Cs6 O9 W2 (P21), T = 300 K; ML-r2SCAN; four phonon percent of heat carrying phonons scattering 23.4
Sn3Sc4 (P-43m), at 300 K; ML-r2SCAN; four phonon percent of heat carrying phonons scattering 4.70
Co1 O4 V1 (Cmcm), T = 300 K; ML-r2SCAN+U; four phonon percent of heat carrying phonons scattering 2.87
Cs1 In1 Se2 (I-42d), T = 300 K; ML-r2SCAN+rVV10; four phonon percent of heat carrying phonons scattering 23.5
O1 S1 Sc1 (P-1), T = 300 K; ML-r2SCAN; four phonon percent of heat carrying phonons scattering 7.7
Bi1 Ga2 La1 O6 (Imm2), T = 300 K; ML-r2SCAN; four phonon percent of heat carrying phonons scattering 16.5
La1 Mg1 P4 S14 Y1 (P21), T = 300 K; ML-r2SCAN; four phonon percent of heat carrying phonons scattering 10.9
Mg1 S1 Se1 Zn1 (R3m), T = 300 K; ML-r2SCAN+rVV10; four phonon percent of heat carrying phonons scattering 12.2
O6 Sn1 Ta2 (C2/m), T = 300 K; ML-r2SCAN; four phonon percent of heat carrying phonons scattering 16.8
Ra2TiSe4 (P21/m), at 300 K; ML-r2SCAN+rVV10; four phonon percent of heat carrying phonons scattering 14.1
PdAs2O6 (palladium(II) metaarsenate) (Pmna), T = 300 K; ML-r2SCAN; four phonon percent of heat carrying phonons scattering 16.4
Cu1 Ga1 S1 Se1 (I212121), T = 300 K; ML-r2SCAN; four phonon percent of heat carrying phonons scattering 12.7
O6 Sb2 U1 (C2/m), T = 300 K; ML-r2SCAN; four phonon percent of heat carrying phonons scattering 8.4
MnTeO3 (manganese(II) tellurite) (Cmmm), T = 300 K; ML-r2SCAN+U; four phonon percent of heat carrying phonons scattering 10.5
Cl24 Cs8 Cu4 Mg3 Sr1 (P-1), T = 300 K; ML-r2SCAN+U+rVV10; four phonon percent of heat carrying phonons scattering 14.2
O8 S2 Sr1 Zn1 (R-3), T = 300 K; ML-r2SCAN; four phonon percent of heat carrying phonons scattering 15.5
Ca3 Fr4 H10 (I4/mmm), T = 300 K; ML-r2SCAN; four phonon percent of heat carrying phonons scattering 12.7
K6Zn9Cd2O14 (Pnna), at 300 K; ML-r2SCAN; four phonon percent of heat carrying phonons scattering 17.0
Ca3 Ga2 La4 O8 S4 (C2/m), T = 300 K; ML-r2SCAN; four phonon percent of heat carrying phonons scattering 9.8
FeSe (ferrous selenide) (F-43m), T = 300 K; ML-r2SCAN; four phonon percent of heat carrying phonons scattering 29.9
Sr2Sb2Te5 (R-3m), at 300 K; ML-r2SCAN+rVV10; four phonon percent of heat carrying phonons scattering 10.2
N2 S3 Tb4 (C2/m), T = 300 K; ML-r2SCAN; four phonon percent of heat carrying phonons scattering 6.4
F2 Ni1 O6 Se2 (P-3), T = 300 K; ML-r2SCAN+U+rVV10; four phonon percent of heat carrying phonons scattering 18.3
BaRaB4N12 (P21/c), at 300 K; ML-r2SCAN; four phonon percent of heat carrying phonons scattering 11.5